# Output of a DFT surrogate for materials that may not exist (not calculations)

| crystal | space group | system | method | remark | result |
|---|---|---|---|---|---|
| InSb<sub>0.25</sub>P<sub>0.75</sub>–InSb<sub>0.125</sub>P<sub>0.875</sub> heterointerface, strained to GaSb (001) | - | - | ML-HSE06 with spin–orbit coupling | this method failed a lab check | hole barrier from the first layer into the second 0.11 eV |
| Fe3RuAl4 | I4/mmm | (001) surface | ML-r²SCAN | - | work function 4.06 eV |
| Mo3Nb2Fe | Imma | (100) surface | ML-r²SCAN | - | surface energy 2.71 J/m2 |
| Pd (100)/1L SnSe contact | - | - | ML-r2SCAN+rVV10 | - | unrelaxed work of separation 2.52 J/m² |
| Ge<sub>3</sub>Te<sub>2</sub>Pt<sub>3</sub>S | I4<sub>1</sub>32 | - | ML-r²SCAN | without LO-TO splitting | top optical phonon 302 cm-1 |
| a-Si<sub>0.67</sub>Hf<sub>0.33</sub>O<sub>0.58</sub>N<sub>0.947</sub> | - | - | ML-r2SCAN+rVV10 | a learned potential made the glass | density 5.36 g/cm³ |
| crystalline Re3W on amorphous Al2O3 with 4.5 O/nm² between them | - | - | ML-r²SCAN | a learned potential made the glass | unrelaxed work of separation 1.62 J/m² |
| CoNb<sub>2</sub>(P<sub>2</sub>O<sub>7</sub>)<sub>3</sub> | P2<sub>1</sub>/c | - | ML-r2SCAN+U | - | shear modulus 37.0 GPa |
| vanadium rhenium nickel oxide (VRe<sub>3</sub>Ni<sub>2</sub>O<sub>12</sub>) | C2/m | - | ML-r²SCAN | - | energy of formation -1.74 eV/atom |
| Ba<sub>2</sub>Tb<sub>2</sub>Cu<sub>2</sub>Ti<sub>2</sub>O<sub>11</sub> | P4/mmm | (103) surface plane, from the bulk band edges | ML-HSE | 4f levels left out | ionization energy 6.06 eV |
| amorphous SiO2/HfO2 with an oxide layer of 75% Ge and 25% Ce | - | - | ML-r²SCAN | a learned potential made the glass; this method failed a lab check; the HfO2 is largely crystalline | threshold shift -0.296 V |
| cubic ZnFe<sub>2</sub>O<sub>4</sub> (111) grown on paraelectric BaAl<sub>2</sub>O<sub>4</sub> (0001) | - | - | ML-r2SCAN+rVV10 | this method failed a lab check | work of separation 2.62 J/m² |
| tantalum molybdenum palladium oxide (Ta<sub>4</sub>MoPd<sub>2</sub>O<sub>15</sub>) | P2<sub>1</sub>/c | - | ML-r²SCAN | - | hole mass 5.2 m_e |
| rhombohedral KPrS<sub>2</sub> (10-14) covered by rhombohedral GeTe (11-20) | - | - | ML-r2SCAN+rVV10 with HSE06 band edges | 4f levels left out | valence offset (film less substrate) 1.77 eV |
| NiFeP4O12 | C2/c | at 300 K | ML-r2SCAN+U | - | isotopically pure lattice thermal conductivity 1.89 W/(m K) |
| In<sub>2</sub>Pt<sub>4</sub>As<sub>2</sub>P | I-4m2 | (310) surface plane | ML-r²SCAN | - | adsorption energy of H by r2SCAN -0.39 eV |